Machine-learning estimates, not calculations

{"formula": "zinc-blende ZnSe", "sg": "F-43m", "case": "nearest-neighbor pair of interstitial H and substitutional Fe on the Zn sublattice", "xc": "ML-HSE06", "defect-pair binding energy for Fe_Zn(0) + H_i(+1) → Fe_Zn–H_i(+1) [eV]": 0.39}